Surrogate-model predictions

Q: What does ML-estimated r2SCAN+rVV10 give for InSe(0001) (R3m) deposited on BaS3(100) (P-42_1m)?
A: The work of separation is 0.32 J/m².

Q: What does ML-estimated r2SCAN+rVV10 give for BaCu2O2(001) (I4_1/amd) deposited on InP(110) (F-43m)?
A: The work of separation is 1.12 J/m².

Q: What does ML-estimated r2SCAN+rVV10 give for TiSe2(0001) (P-3m1) deposited on CuRhO2(11-20) (R-3m) (remark: this method failed a lab check: work of separation)?
A: The work of separation is 0.88 J/m².

Task: estimate the ML-estimated r2SCAN+rVV10 result for LuPd(100) (Pm-3m) deposited on V3Si(100) (Pm-3n).
Answer: work of separation 3.63 J/m²

Q: What does ML-estimated r2SCAN+rVV10 give for Fm-3m LaSe(100) on Ccce AuSn4(010)?
A: The work of separation is 1.43 J/m².

Task: estimate the ML-estimated r2SCAN+rVV10 result for P3121 IrGe4(10-11) on I-42m Cu2CdSiTe4(001) (remark: this method failed a lab check: work of separation).
Answer: work of separation 0.78 J/m²

Task: estimate the ML-estimated r2SCAN+rVV10 result for TaO2(110) (P4_2/mnm) deposited on VB(010) (Cmcm).
Answer: work of separation 3.61 J/m²

Task: estimate the ML-estimated r2SCAN+rVV10 result for Im-3m Cr(110) on C2/c MgGeO3(110) (remark: this method failed a lab check: work of separation).
Answer: work of separation 1.8 J/m²

Task: estimate the ML-estimated r2SCAN+rVV10 result for TiO(001) (C2/m) deposited on CaCO3(10-11) (R-3c) (remark: this method failed a lab check: work of separation).
Answer: work of separation 1.22 J/m²

Q: What does ML-estimated r2SCAN+rVV10 give for Pnma BaCu2Se2(001) on Immm RbO(013)?
A: The work of separation is 0.61 J/m².

Q: What does ML-estimated r2SCAN+rVV10 give for DyH2(111) (Fm-3m) deposited on PrB6(111) (Pm-3m)?
A: The work of separation is 1.69 J/m².

Q: What does ML-estimated r2SCAN+rVV10 give for PtS(110) (P4_2/mmc) deposited on CaH2(001) (Pnma)?
A: The work of separation is 2.44 J/m².